## YMnAu₂Ir₂Al₂ (P4̄m2)
ML-r2SCAN meta-GGA results
fraction of incident sunlight absorbed by an opaque specimen: 42.2 %